- Ra3HfS5 [#140], at a temperature of 300 K: ML-r²SCAN+rVV10 isotopically pure lattice thermal conductivity 0.74 W/(m K)
- (01-1)-oriented C8H17N5O2 surface [#2], from the bulk band edges: ML-HSE06 ionization energy 6.10 eV
- I4/mmm Ba2HfS4(101) on C2/c Y2MoO6(100): ML-r²SCAN+rVV10 with HSE06 band edges valence offset (film less substrate) 1.39 eV
- Tb2Co2Al [#71]: ML-PBEsol (remark: 4f levels left out) predicted band gap 0.00 eV
- MgCoZn4 [#51]: ML-r2SCAN shear modulus 39.1 GPa
- amorphous SiO2/HfO2 stack with an oxide layer whose cations are 50% gallium and 50% holmium at a combined areal density of 10.9×10¹⁴ cm⁻²: ML-r2SCAN (remark: a learned potential made the glass; this method failed a lab check; the HfO2 is largely crystalline) threshold shift -0.146 V
- germanium/Si0.53125Ge0.40625Sn0.0625 heterostructure, coherently strained to (001)-oriented InP: ML-HSE06 + spin-orbit coupling (remark: this method failed a lab check) hole barrier from the first layer into the second 0.29 eV
- amorphous 70.7SnO2-10.5In2O3-18.8WO3 (mol%): ML-r2SCAN (remark: a learned potential made the glass) static dielectric constant 14.9
- ordered Mg0.5Cd0.5Te [#31], point defect Al_Mg: ML-r²SCAN+rVV10 with HSE06 band edges (remark: further charges may be stable) transition level above valence band (+1/0) 2.27 eV
- (01-18)-oriented Th4Zr3N surface [#166]: ML-RPBE adsorption energy of OH by RPBE -2.02 eV
- Cs4ZnSi10N4 [P-1], temperature: 300: ML-r2SCAN mean lattice thermal conductivity with one isotope of each element at 300 K by the Boltzmann equation in r2SCAN 2.61 W/(m K)
- InxGa1−xAs (x = 0.5625)/AlxGa1−xSb (x = 0.1875) heterostructure, coherently strained to (001)-oriented InAs0.375P0.625: ML-HSE06 + spin-orbit coupling (remark: this method failed a lab check) electron barrier from the first layer into the second 1.00 eV
- LiNiSi [P63/mmc]: ML-r2SCAN phonon-limited resistivity at 300 K 12.0 μΩ cm
- NaCrH4 [#65]: ML-r2SCAN formation energy -0.14 eV/atom
- Zr5Si3 (10-10)/LaCuO2 (01-12) interface: ML-r²SCAN+rVV10 with HSE06 band edges (remark: this method failed a lab check) electron barrier 1.00 eV
- Y5Sn3Se [P63/mcm]: ML-LDA predicted band gap 0.00 eV
- TiAlN2 (001) [rock salt (100)] deposited on ruthenium (10-10): ML-r²SCAN+rVV10 (remark: this method failed a lab check) work of separation 3.91 J/m²
- Nb4Sb3PS16 [#56]: ML-GW (G₀W₀@r²SCAN) predicted band gap 1.31 eV
- Si0.15625Ge0.84375/P on Si0.375Ge0.625(001): ML-HSE06 + spin-orbit coupling (remark: this method failed a lab check) electron barrier from the first layer into the second -0.62 eV
- LaFeN2 [#122]: ML-r2SCAN (remark: without LO-TO splitting) highest zone-center phonon frequency 652 cm-1
- zinc monoarsenide (010) deposited on silver gallium telluride (101): ML-r²SCAN+rVV10 (remark: this method failed a lab check) work of separation 0.55 J/m²
- amorphous Hf0.58Al0.42O1.51N0.187: ML-r2SCAN (remark: a learned potential made the glass) static dielectric constant 15.8
- Sr3B2N4 [#221]: ML-r²SCAN+rVV10 shear modulus 37.5 GPa
- PrNbO4 (praseodymium orthoniobate) [#88]: ML-r2SCAN hole mass 2.86 m_e